Q: What does ML-r²SCAN+rVV10 give for P-6m2 WN(10-10) on top of R-3m Bi2Te3(0001)?
A: The shortest interatomic distance across the interface is 3.32 Å.

Q: What does ML-r²SCAN+rVV10 give for Pbcn AlTaO4(010) on top of Fm-3m SrF2(111)?
A: The shortest interatomic distance across the interface is 1.86 Å.

Task: estimate the ML-r²SCAN+rVV10 result for P4/mmm TiAl(101) on top of Cc Ga2S3(010).
Answer: shortest interatomic distance across the interface 2.37 Å

Q: What does ML-r²SCAN+rVV10 give for Pm-3m LiTl(110) on top of Pnma SnSe(100)?
A: The shortest interatomic distance across the interface is 2.64 Å.

Task: estimate the ML-r²SCAN+rVV10 result for Fm-3m ZrB12(111) on top of Fm-3m Cs2PbCl6(111).
Answer: shortest interatomic distance across the interface 1.89 Å

Task: estimate the ML-r²SCAN+rVV10 result for Pmc2_1 AlInN2(100) [wurtzite (11-20)] on top of Cmcm Sr2Ta2O7(010).
Answer: shortest interatomic distance across the interface 1.92 Å

Q: What does ML-r²SCAN+rVV10 give for R-3 ZnTiO3(10-14) on Pm-3m PbTiO3(110)?
A: The shortest interatomic distance across the interface is 1.90 Å.

Q: What does ML-r²SCAN+rVV10 give for Fm-3m Rb2Se(111) on P42/mnm ZnF2(100), fit 2?
A: The shortest interatomic distance across the interface is 2.80 Å.

Q: What does ML-r²SCAN+rVV10 give for Pnma BaI2(101) on top of Fm-3m PbF2(110)?
A: The shortest interatomic distance across the interface is 2.58 Å.

Q: What does ML-r²SCAN+rVV10 give for Pm-3n Mo3Ge(110) on top of I-42m Cu2ZnGeS4(110)?
A: The shortest interatomic distance across the interface is 2.37 Å.

Task: estimate the ML-r²SCAN+rVV10 result for F-43m AlSb(110) on top of Fm-3m TaN(100).
Answer: shortest interatomic distance across the interface 2.19 Å

Task: estimate the ML-r²SCAN+rVV10 result for F-43m ZnTe(110) on Pm-3m TlCl(110), fit 3.
Answer: shortest interatomic distance across the interface 2.41 Å

Q: What does ML-r²SCAN+rVV10 give for Fm-3m CaS(100) on top of P3_221 SiO2(01-11)?
A: The shortest interatomic distance across the interface is 2.11 Å.

Task: estimate the ML-r²SCAN+rVV10 result for Fm-3m Fe3Al(100) on top of F-43m GaAs(110).
Answer: shortest interatomic distance across the interface 2.36 Å

Task: estimate the ML-r²SCAN+rVV10 result for Im-3m Li(110) on top of F-43m CuI(111)A, lattice match 3.
Answer: shortest interatomic distance across the interface 2.57 Å

Task: estimate the ML-r²SCAN+rVV10 result for R-3c GaF3(11-20) on top of I4/mmm TaNi2(001).
Answer: shortest interatomic distance across the interface 1.94 Å